PdAg2In14Mg10Ba4 (P4/nmm) was studied in ML-r2SCAN, where its localised surface plasmon Q factor (−ε_1/ε_2) for 633 nm light equals 0.47.
Within ML-r2SCAN, Ag2FeIn2MnMg2 (Fm-3m) is found to have a localised surface plasmon Q factor (−ε_1/ε_2) for 633 nm light of 0.34.
Within ML-r2SCAN, Cu3Co2La (P6/mmm) is found to have a localised surface plasmon Q factor (−ε_1/ε_2) for 633 nm light of 0.25.
Al7Mg4 (I-4m2) was studied in ML-r2SCAN, where its localised surface plasmon Q factor (−ε_1/ε_2) for 633 nm light equals 1.31.
Within ML-r2SCAN, IrRh3Si (C2/m) is found to have a localised surface plasmon Q factor (−ε_1/ε_2) for 633 nm light of 0.44.
Within ML-r2SCAN, AuPdAl10Gd12 (C2/m) is found to have a localised surface plasmon Q factor (−ε_1/ε_2) for 633 nm light of 0.06.
Zr5Y6Sb (Immm) was studied in ML-r2SCAN, where its localised surface plasmon Q factor (−ε_1/ε_2) for 633 nm light equals 0.15.
Bi2ZnHo (P4/nmm) was studied in ML-r²SCAN+rVV10, where its localised surface plasmon Q factor (−ε_1/ε_2) for 633 nm light equals 0.02.